ML estimates for known or invented materials.

According to ML-r²SCAN, a dilute Ge impurity in beta-W has a heat of solution from its element of 0.8 eV.

At the ML-r2SCAN+rVV10 level, a dilute Ir impurity in Sb in R-3m shows a heat of solution from its element of 0.8 eV.